Surrogate-model predictions

{"formula": "calcium fluoride", "sg": "Fm-3m", "case": "complex of interstitial C and a substitutional Te impurity at the F site", "xc": "ML-HSE06", "remark": "shallow levels aren't counted", "transition level above valence band (+3/+1) [eV]": 3.49}
{"formula": "silicon", "case": "diffusion of the Na_Si-Va_Si complex, q = +1", "xc": "ML-r2SCAN", "migration barrier [eV]": 1.89}
{"formula": "2H-tungsten disulfide", "sg": "P6₃/mmc", "case": "complex of interstitial vanadium and a substitutional C impurity at the W site", "xc": "estimated HSE06", "binding energy (positive if they attract) (C_W(-2) + vanadium_i(+1) → C_W–vanadium_i(-1)) [eV]": 2.3}
{"formula": "alpha-quartz SiO2", "sg": "P3221", "case": "Zr on Si's site next to interstitial Cr", "xc": "surrogate HSE06", "remark": "shallow levels aren't counted", "transition level below conduction band (+1/0) [eV]": 3.23}
{"formula": "sinoite (disilicon dinitride oxide)", "case": "complex of a substitutional Se impurity at the O site and a substitutional Al impurity at the Si site", "xc": "estimated HSE06", "binding energy (positive if they attract) (between neutral defects) [eV]": 1.46}
{"formula": "3C-silicon carbide", "sg": "F-43m", "case": "complex of a substitutional S impurity at the C site and a substitutional Cl impurity at the C site", "xc": "ML-predicted HSE06", "remark": "shallow levels aren't counted", "transition level below conduction band (+5/+4) [eV]": 1.56}
{"formula": "hafnium oxide", "sg": "Pca2₁", "case": "complex of interstitial Fe and a substitutional Te impurity at the O site", "xc": "surrogate HSE06", "remark": "shallow levels aren't counted", "transition level above valence band (+2/+1) [eV]": 2.85}
{"formula": "cubic Sc2O3", "sg": "Ia-3", "case": "interstitial Co next to interstitial vanadium (V, which isn't a vacancy)", "xc": "estimated HSE06", "binding energy (positive if they attract) (Fermi level at the conduction band's bottom) [eV]": 0.6}
{"formula": "2H-MoS2", "sg": "P63/mmc", "case": "Cl on S's site next to interstitial Cl", "xc": "ML-HSE06", "remark": "shallow levels aren't counted", "transition level above valence band (+2/+1) [eV]": 0.33}
{"formula": "gallium arsenide", "case": "complex of interstitial Fe and a substitutional O impurity at the As site", "xc": "surrogate HSE06", "remark": "shallow levels aren't counted", "transition level above valence band (+1/0) [eV]": 0.66}
{"formula": "aluminum arsenide", "case": "complex of a substitutional Zn impurity at the Al site and a substitutional La impurity at the Al site", "xc": "ML-HSE06", "binding energy (positive if they attract) (Fermi level at mid-gap) [eV]": 0.04}
{"formula": "rhombohedral LaAlO3", "sg": "R-3c", "case": "Sn on La's site next to interstitial Fe", "xc": "ML-estimated HSE06", "remark": "shallow levels aren't counted", "transition level below conduction band (+1/0) [eV]": 1.74}
{"formula": "zinc oxide", "case": "complex of an O self-interstitial and a substitutional Be impurity at the Zn site", "xc": "surrogate HSE06", "binding energy (positive if they attract) (between neutral defects) [eV]": 0.5}
{"formula": "2H-tungsten diselenide", "sg": "P6₃/mmc", "case": "complex of interstitial Mn and a vacant Se site", "xc": "ML-HSE06", "binding energy (positive if they attract) (between neutral defects) [eV]": 2.19}
{"formula": "indium phosphide", "case": "complex of a vacant In site and a substitutional Ga impurity at the P site", "xc": "ML-predicted HSE06", "binding energy (positive if they attract) (Ga_P(+2) + v_In(0) → Ga_P–v_In(+2)) [eV]": 3.56}
{"formula": "θ-alumina", "case": "complex of a substitutional Te impurity at the O site and a substitutional Fe impurity at the Al site", "xc": "surrogate HSE06", "binding energy (positive if they attract) (Fe_Al(+1) + Te_O(+3) → Fe_Al–Te_O(+4)) [eV]": 0.7}
{"formula": "diamond-cubic Ge", "sg": "Fd-3m", "case": "O on Ge's site next to Te on Ge's site", "xc": "ML-predicted HSE06", "binding energy (positive if they attract) (between neutral defects) [eV]": 2.4}
{"formula": "wurtzite AlN", "sg": "P63mc", "case": "O on N's site next to interstitial Li", "xc": "estimated HSE06", "remark": "shallow levels aren't counted", "transition level above valence band (+2/0) [eV]": 4.1}
{"formula": "gallium nitride", "case": "complex of interstitial Cl and a substitutional Hf impurity at the Ga site", "xc": "estimated HSE06", "remark": "shallow levels aren't counted", "transition level below conduction band (+1/0) [eV]": 1.15}
{"formula": "zinc-blende ZnS", "case": "complex of interstitial Li and a vacant Zn site", "xc": "ML-HSE06", "remark": "shallow levels aren't counted", "transition level below conduction band (+1/-1) [eV]": 3}
{"formula": "zircon-type hafnium silicate", "case": "complex of a substitutional La impurity at the Si site and a substitutional Fe impurity at the Hf site", "xc": "ML-HSE06", "binding energy (positive if they attract) (Fe_Hf(0) + La_Si(0) → Fe_Hf–La_Si(0)) [eV]": 1.26}
{"formula": "zinc-blende SiGe", "sg": "F-43m", "case": "complex of a substitutional B impurity at the Ge site and a substitutional Ag impurity at the Si site, ordered alloy structure", "xc": "ML-estimated HSE06", "remark": "shallow levels aren't counted", "transition level above valence band (-1/-2) [eV]": 0.74}
{"formula": "alpha-tin monoxide", "sg": "P4/nmm", "case": "complex of a substitutional Sr impurity at the Sn site and a substitutional K impurity at the Sn site", "xc": "ML-HSE06", "remark": "shallow levels aren't counted", "transition level above valence band (0/-1) [eV]": 0.22}
{"formula": "C-type yttrium oxide", "case": "complex of a substitutional Si impurity at the Y site and a substitutional C impurity at the O site", "xc": "ML-HSE06", "binding energy (positive if they attract) (C_O(-1) + Si_Y(+1) → C_O–Si_Y(0)) [eV]": 1.99}